Estimates for ideal, clean interfaces

compound, method, remark, ideal work of separation [J/m²]
RuAl(110)/Nb2C(01−12), ML-estimated r2SCAN+rVV10, "this method has passed no lab check, and failed one on pairs that react", 3.8
trigonal PtSe2(0001) on B1 TbTe(100), ML-estimated r2SCAN+rVV10, -, 0.8
cubic HfB12(100) on tetragonal CaHCl(001), ML-estimated r2SCAN+rVV10, this method failed a lab check: work of separation, 0.6
Li(110)/CaO(110), ML-estimated r2SCAN+rVV10, this method failed a lab check: a work of adhesion's change between two substrates, 1.5
NaCl-type TbN(100) on tetragonal LaOF(100), ML-estimated r2SCAN+rVV10, -, 1
tetragonal Mo5Si3(110) on cubic K2SiF6(110), ML-estimated r2SCAN+rVV10, this method failed a lab check: work of separation, 0.4
Pt(111)/Ta-ended TaB2(0001), ML-estimated r2SCAN+rVV10, "this method has passed no lab check, and failed one on pairs that react", 6
Cd(0001)/VSi2(11−21), ML-estimated r2SCAN+rVV10, "this method has passed no lab check, and failed one on pairs that react", 1.4
cubic GaN(110) on rhombohedral RbSmO2(10-14), ML-estimated r2SCAN+rVV10, -, 0.8
cubic Ge(100) on tetragonal LaOCl(001), ML-estimated r2SCAN+rVV10, -, 0.4
cubic SrHg(110) on cubic Ba2MgWO6(100), ML-estimated r2SCAN+rVV10, this method failed a lab check: work of separation, 1.5
tetragonal YPO4(100) on CaFe2O4-type SrY2O4(100), ML-estimated r2SCAN+rVV10, -, 1
hexagonal Ru(0001) on β-Ta2N(11-2-1), ML-estimated r2SCAN+rVV10, -, 5
Pnnm CrB4(100) on Fm-3m YSb(100), ML-estimated r2SCAN+rVV10, -, 2.6
hexagonal Co(10-10) on rhombohedral AgScO2(11-20), ML-estimated r2SCAN+rVV10, this method failed a lab check: work of separation, 1.3
hexagonal NbN(10-10) on TaN(11-20) [P-62m], ML-estimated r2SCAN+rVV10, -, 2.7
Cu3Au-type HfIr3(110) on rhombohedral B13C2(0001), ML-estimated r2SCAN+rVV10, -, 4.7
P21/c SrBiO3(010) on Fd-3m ZnAl2O4(110), ML-estimated r2SCAN+rVV10, -, 2.6
cubic LiBr(100) on rhombohedral NaHoS2(10-14), ML-estimated r2SCAN+rVV10, -, 0.8
hexagonal Tc(0001) on tetragonal BaHI(001), ML-estimated r2SCAN+rVV10, this method failed a lab check: work of separation, 0.8
Y(0001)/LiCl(001), ML-estimated r2SCAN+rVV10, this method failed a lab check: a work of adhesion's change between two substrates, 0.5
rhombohedral MnTiO3(01-12) on chalcopyrite MgGeP2(100), ML-estimated r2SCAN+rVV10, -, 1
P-6m2 MoP(10-10) on I4/mcm Hf2Ge(101), ML-estimated r2SCAN+rVV10, -, 3.1
rhombohedral Cs2O(10-14) on cubic ZnAl2O4(100), ML-estimated r2SCAN+rVV10, -, 1.8
P63/mmc Zn(0001) on I222 Ag2BaSnS4(010), ML-estimated r2SCAN+rVV10, this method failed a lab check: work of separation, 0.4
β-Co(111) on tetragonal ZrSiS(001), ML-estimated r2SCAN+rVV10, -, 1.8
hexagonal Tc(10-10) on rhombohedral KYS2(10-14), ML-estimated r2SCAN+rVV10, this method failed a lab check: work of separation, 1.7
cubic CuI(100) on kesterite-type Cu2ZnGeTe4(001), ML-estimated r2SCAN+rVV10, -, 0.5
wurtzite-derived Mg2PN3(100) on rhombohedral ScCl3(0001), ML-estimated r2SCAN+rVV10, -, 0.3
hexagonal Ti2InN(0001) on monoclinic Lu2WO6(101), ML-estimated r2SCAN+rVV10, this method failed a lab check: work of separation, 3.3
hexagonal AlN(0001)B on rhombohedral Sb2Te2Se(0001), ML-estimated r2SCAN+rVV10, -, 0.6
orthorhombic RuB2(001) on orthorhombic Te2SO7(110), ML-estimated r2SCAN+rVV10, this method failed a lab check: work of separation, 1.6